compound, space group, method, imaginary part of the dielectric function at 633 nm
Hf2Rh5Zn5 intermetallic, "Pmmm, #47", ML-r2SCAN, 21
La3Rh2Sn4, C2/m, ML-r2SCAN, 17
SrScRh2Ga2 intermetallic, "P-3m1, #164", ML-r2SCAN, 17
Sc6BSe5, "C2/m, #12", ML-r2SCAN, 7
Co2TiIn, P63/mmc, ML-r2SCAN, 26
Cu2Sr5Au, Pbam, ML-r2SCAN, 8
GeMn3Rh4, "Im-3m, #229", ML-r2SCAN, 20
Nb4Pt2Ag, R-3m, ML-r2SCAN, 25
ScHf4P5, R-3m, ML-r2SCAN, 8
ordered BTe0.5S0.5Ru2, "P-6m2, #187", ML-r2SCAN, 22
gallium antimonide (Ga3Sb2), "Ibam, #72", ML-r2SCAN, 36
Zr3Mo2CrGa3 intermetallic, "P-62m, #189", ML-r2SCAN, 24
SnSc3MgHf4B3, "P4/nmm, #129", ML-r2SCAN, 18
Al3Ag7 intermetallic, "C2/m, #12", ML-r2SCAN, 15
PtHf5Al6 intermetallic, "Immm, #71", ML-r2SCAN, 20
Sr12CrIn3Ga10 intermetallic, "P312, #149", ML-r2SCAN, 17